A fitted model's guesses for possibly hypothetical materials (not calculations)

Formula  Space group  Case  Method  Remark  Result
Ca2Ti6O11N2  Cm  -  ML-DFT-r2SCAN  -  static k value 36.3
Li2Sn15Te3S13(11-20)  P31, trigonal  -  ML-r2SCAN+rVV10  -  E_surf 0.41 J m⁻²
a-HfSiO4 with a Mo3Co metal gate  -  -  ML-DFT-r2SCAN  a learned potential made the glass  unrelaxed work of adhesion 1.73 J m⁻²
LaCoIrAl  I-4m2, tetragonal  -  ML-DFT-r2SCAN  -  formation energy -0.48 eV atom⁻¹
SrFeF4  C2/c, monoclinic  neutral Sr vacancy defect, μ_Sr at the Sr-rich limit  ML-DFT-r2SCAN  -  formation energy 6.26 eV
Na2MgGeS4  Pc, monoclinic  -  ML-r2SCAN+rVV10  -  predicted band gap 3.26 eV
RbLaCoO3  P21/m, monoclinic  -  ML-DFT-HSE06  -  predicted band gap 3.33 eV
Sr3ZnTcO6  R-3c  (01-12) surface  ML-RPBE  -  RPBE ΔE_ads(*O) 0.42 eV
I4/mcm TlInSe2(100) on P63mc ZnO(10-10)  -  -  ML-r2SCAN+rVV10 with HSE06 band edges  -  valence band step from the substrate to the film 1.39 eV
Mg3Al2N4  Pnc2, orthorhombic  N-on-Al antisite defect  ML-DFT-HSE06  further charges may be stable  ε(0/+) − Ev 1.59 eV
Zr3PdPt2C2Al  Amm2, orthorhombic  -  ML-DFT-r2SCAN  -  G-modulus 86 GPa
TiIrPtMg  I-4m2  -  ML-DFT-r2SCAN  -  predicted band gap 0.00 eV
Sr2Zn4InGe3  Amm2  -  ML-DFT-r2SCAN  -  bulk modulus B0 59 GPa
iron  Im-3m, cubic  dilute Ca solute  ML-DFT-r2SCAN  -  enthalpy of dissolution of the solute from its elemental form 3.51 eV
Pm-3m KTaO3(100) on F-43m CdSe(110)  -  -  ML-r2SCAN+rVV10  this method failed a lab check  W_sep 0.48 J m⁻²
SrHgCd2Se4  I-42m  -  ML-r2SCAN+rVV10  -  G-modulus 9.0 GPa